Machine-learning estimates, not calculations

- m-hafnium oxide, complex of an O self-interstitial and a Cr interstitial: ML-estimated HSE (remark: shallow levels aren't counted) transition level (3+/4+) above E_v 1.13 eV